Estimates for ideal, clean interfaces

{"formula": "BaZrN2(001) [P4/nmm]/KNdS2(10-14) [R-3m]", "xc": "ML-r2SCAN+rVV10", "work of separation [J m⁻²]": 1.08}
{"formula": "IrO2(100) [P4_2/mnm]/OsSb2(010) [Pnnm]", "xc": "ML-r2SCAN+rVV10", "remark": "this method failed a lab check: work of separation", "work of separation [J m⁻²]": 2.24}
{"formula": "Y2SiO5(10-1) [C2/c]/InSe(0001) [P-6m2]", "xc": "ML-r2SCAN+rVV10", "work of separation [J m⁻²]": 0.26}
{"formula": "YSb(100) [Fm-3m]/TbN(100) [Fm-3m]", "xc": "ML-r2SCAN+rVV10", "remark": "this method failed a lab check: work of separation", "work of separation [J m⁻²]": 0.92}
{"formula": "P3221 SiO2(10-10) on I4/mmm Bi2O2Se(112)", "xc": "ML-r2SCAN+rVV10", "work of separation [J m⁻²]": 1.47}
{"formula": "Na2S(111) [Fm-3m]/BiOI(001) [P4/nmm]", "xc": "ML-r2SCAN+rVV10", "work of separation [J m⁻²]": 0.26}
{"formula": "LaMg(100) [Pm-3m]/MoSi2(110) [I4/mmm]", "xc": "ML-r2SCAN+rVV10", "work of separation [J m⁻²]": 2.67}
{"formula": "TiTc(100) [Pm-3m]/Mo5Si3(100) [I4/mcm]", "xc": "ML-r2SCAN+rVV10", "work of separation [J m⁻²]": 5.24}